Properties predicted by machine learning for real and hypothetical materials (not first-principles results)

Sr0.5Ca0.5Hf0.75Sn0.25O3/LaGaO3 interface on SrTiO3(001) / an ML model of a dielectric-dependent hybrid+SOC (remark: this method failed a lab check) / Ev(Sr0.5Ca0.5Hf0.75Sn0.25O3) - Ev(LaGaO3): -0.5 eV
β-Ga0.5Al1.5O3/β-In0.5Al0.5GaO3 interface on β-In0.25Ga1.75O3(−201) / an ML model of a dielectric-dependent hybrid+SOC (remark: this method failed a lab check) / Ev(β-Al1.5Ga0.5O3) - Ev(β-Al0.5In0.5GaO3): -0.6 eV
Ca0.5Sr0.5TiO3/Sr0.5Ba0.5ZrO3 interface on CaZr0.5Ge0.5O3(001) / an ML model of a dielectric-dependent hybrid+SOC (remark: this method failed a lab check) / Ev(Sr0.5Ca0.5TiO3) - Ev(Ba0.5Sr0.5ZrO3): 0.5 eV
NaTaO3/CaSnO3 on SrTiO3(001) / an ML model of a dielectric-dependent hybrid+SOC (remark: this method failed a lab check) / Ev(NaTaO3) - Ev(CaSnO3): 0.4 eV
LaAl0.75Sc0.25O3/KTaO3 on BaTiO3(001) / an ML model of a dielectric-dependent hybrid+SOC (remark: this method failed a lab check) / Ev(LaAl0.75Sc0.25O3) - Ev(KTaO3): 0.1 eV
β-AlGaO3/β-Ga1.25Al0.75O3 interface on β-Al1.25In0.25Ga0.5O3(010) / an ML model of a dielectric-dependent hybrid+SOC (remark: this method failed a lab check) / Ev(β-AlGaO3) - Ev(β-Al0.75Ga1.25O3): 0.0 eV
β-AlGaO3/β-AlGa0.75In0.25O3 interface on β-Ga2O3(010) / an ML model of a dielectric-dependent hybrid+SOC (remark: this method failed a lab check) / Ev(β-AlGaO3) - Ev(β-AlIn0.25Ga0.75O3): 0.1 eV
Bi0.5La0.5ScO3/NaSb0.5Ta0.5O3 interface on PrScO3(001) / an ML model of a dielectric-dependent hybrid+SOC (remark: this method failed a lab check) / Ev(La0.5Bi0.5ScO3) - Ev(NaTa0.5Sb0.5O3): 1.1 eV